Estimated by a model fitted to DFT

estimated HSE06 gives a complex of a single K interstitial and one Na atom in place of a host W atom at nearest-neighbour separation in 2H-WSe2 (P63/mmc) (remark: shallow levels aren't counted) a transition level for -2/-3 relative to the VBM of 1.12 eV. surrogate HSE06 predicts that a complex of a platinum atom occupying a germanium site and a sulfur atom occupying a germanium site in Ge-I has a pair binding energy for a Fermi level at mid-gap of 1.46 eV.